Output of a DFT surrogate (not calculations).

When EuPtZr in Pnma is calculated with ML-r2SCAN, the θD is 202 K.
When InSi64 in #215 is calculated with ML-r2SCAN, the θD is 590 K.